Machine-learning estimates, not calculations

1. In2O3, Ta_int(+3), bixbyite: ML-estimated r2SCAN diffusion barrier 1.89 eV
2. molybdenite (MoS2) [P63/mmc], C at a S site next to a Cr atom at an interstitial site: ML-HSE06 binding energy (positive if they attract) (C_S(-1) + Cr_i(+2) → C_S–Cr_i(+1)) 1.84 eV
3. 3C-SiC, oxygen atom occupying a carbon site paired with a Pt_Si substitution: ML-estimated HSE06 energy gain upon O_C(+2) + Pt_Si(-1) → O_C–Pt_Si(+1) 2.15 eV
4. β-Ga2O3, Hf_Ga-Sc_Ga complex: ML-estimated HSE06 binding energy with the Fermi level at the host's own trapped hole's level 0.09 eV
5. germanium, extra Li atom between lattice sites with a single Ni atom replacing Ge as its nearest neighbour: ML-predicted HSE06 (remark: shallow levels aren't counted) +1/-1 charge-state transition energy above the VBM 0.12 eV
6. rhombohedral LaAlO3 [R-3c], complex of I in place of one O atom and a K_i interstitial: ML-HSE06 stabilization energy of the pair in I_O(+1) + K_i(+1) → I_O–K_i(+2) 0 eV
7. corundum (Al2O3), C-on-Al substitution next to Fe on the Al sublattice: ML-predicted HSE06 stabilization energy of the pair in C_Al(+1) + Fe_Al(+1) → C_Al–Fe_Al(+2) 0.58 eV
8. wurtzite ZnO, N in interstitial configuration [-3]: surrogate HSE06 long-range migration barrier 1.7 eV
9. zinc-blende SiGe [F-43m], S_Si-Mn_i pair, an ordered alloy: ML-HSE06 binding energy (Fermi level at the conduction band's bottom) 0.96 eV
10. Hf0.5Zr0.5O2 in hafnia's polar orthorhombic form, with Hf and Zr in alternate (001) planes, S_O substitution paired with Te replacing an O atom: ML-predicted HSE06 binding energy of the +2 complex 1.29 eV
11. zinc-blende GaP, one Hf atom in place of a host Ga atom directly beside a single Ga vacancy: surrogate HSE06 binding energy (Fermi level at mid-gap) 1.25 eV
12. wurtzite GaN, cadmium at a gallium site next to rhenium replacing a gallium atom: surrogate HSE06 reaction energy gain for Cd_Ga(-1) + Re_Ga(+2) → Cd_Ga–Re_Ga(+1) 1.11 eV